Estimates, from a fitted model

# ML-estimated formation enthalpy per atom [eV per atom]; ML-estimated thermal conductivity [W/(m K)]; ML-estimated modulus of compression [GPa]
TlH₃ | 0.32, 3.3, 19
AlMg | -0.03, 120, 52
Ti₂C | -0.76, 35, 160
Fe3GaO5 | -1.8, 5.7, 170
NdTe₄ | -0.9, 17, 41
P4/mbm Au3Cl | -0.08, 19, 68
YV | 0.06, 15, 68
Cs₂NaHoF₆ | -3.6, 1.1, 36
LiMgF₃ | -3.6, 6.8, 90
AlGe | -0.05, 10, 69
C2/m CsNa(NO₃)₂ | -1.0, 1.2, 20
MgIr | -0.31, 100, 160
ReAsO₄F₄ | -1.8, 2.0, 20
Ta1.4V0.6H0.94 | -0.14, 39, 200
C2/c NaAlGe₂O₆ | -2.4, 5.7, 120
CsK₂Li₉Sb₄ | -0.65, 1.7, 20
YOBr | -3.3, 3.9, 43
Cd₀.₀₅Hg₇.₄₅As₄Cl₆ | -0.48, 0.55, 30
ZnP | -0.30, 3.1, 80
P6₃/mmc K₃Si | -0.03, 1.9, 11
FeBrO | -1.3, 6.9, 33
SrLa₂Cr₂O₇ | -3.2, 2.8, 150
CrZn | -0.05, 27, 110
BaNi3 | -0.07, 9, 73
RbAgCl₂ | -1.4, 0.57, 24
C2/c SrBr₂O₆ | -0.8, 1.6, 33
C₂O | -0.15, 12, 13
BO₂ | -2.0, 11, 16
Ho₂Te₄S₁₁ | -0.65, 1.1, 28
Rh₃Co | 0.01, 90, 240
SmAsS₄ | -1.0, 1.7, 40
ZnH₂SeO₅ | -1.2, 2.0, 50